## Ga$_{5}$Cu$_{3}$As$_{10}$S$_{16}$O$_{8}$ (P2$_{1}$)
ML-HSE06, on the structure from r2SCAN+rVV10 results
electronic permittivity in HSE06: 5.26

## SrSiF$_{6}$ (R$\bar{3}$m)
ML-DFT-HSE06 results
electronic permittivity: 2.11